# Values estimated by a neural network for real and hypothetical materials (not calculations)

We ran an ML model of the study of adsorption in HSE06 (starting from r²SCAN+rVV10's structures) on the (11-21) surface of YMgAg (space group P-62m) and found that its adsorption energy of H by HSE06 is -0.99 eV.

When the (102) Al3GaP4 surface (space group I-42m) is calculated with an ML model of the study of adsorption in HSE06+D4 (starting from r²SCAN's structures), the adsorption energy of H by HSE06+D4 is 0.43 eV.

We ran ML-r²SCAN on the (111) Ag23B6 surface (space group Fm-3m) and found that its adsorption energy of Cl by r2SCAN is -1.46 eV.

When the (11-1) CoGa5La6O18 surface (space group P-1) is calculated with an ML model of the study of adsorption in HSE06+D4 (starting from r²SCAN's structures), the adsorption energy of H by HSE06+D4 is -1.51 eV.

We ran ML-r²SCAN on the (10-2) MoNbO2 surface (space group P21) and found that its adsorption energy of OOH by r2SCAN is 2.30 eV.

We ran ML-r²SCAN on the (100) surface of MgHfNiCu (space group F-43m) and found that its adsorption energy of OH by r2SCAN is -2.12 eV.

When the (01-12) surface of Ba2Ni2Ag (space group P-3m1) is calculated with ML-BEEF-vdW, on RPBE's structures, the adsorption energy of O by BEEF-vdW is -1.71 eV.

When the (11-20) Cs3Mo15Se17 surface (space group P63/m) is calculated with an ML model of the study of adsorption in HSE06 (starting from r²SCAN's structures), the adsorption energy of S by HSE06 is 0.18 eV.

When the (11-21) AsSc6Sn2 surface (space group P-62m) is calculated with ML-r²SCAN, the adsorption energy of O by r2SCAN is -3.88 eV.

When the (0001) As2Cu3Rb3 surface (space group R-3m) is calculated with ML-r²SCAN, the adsorption energy of O by r2SCAN is 0.63 eV.

When the (103) EuGe2Ir5 surface (space group Immm) is calculated with an ML model of the study of adsorption in HSE06+D4 (starting from r²SCAN's structures), the adsorption energy of CO by HSE06+D4 is -2.68 eV.

When the (0001) surface of VCrHfNi (space group P-3m1) is calculated with ML-RPBE, the adsorption energy of N by RPBE is -2.00 eV.